Calculated results with some random noise added

{"compound": "monoclinic gallium oxide", "system": "Zn_Ga–Mg_Ga complex", "method": "approximate DFT-HSE06", "remark": "the host may rearrange around Mg_Ga–Zn_Ga(+1)", "transition level above valence band (+1/0) [eV]": 1.01}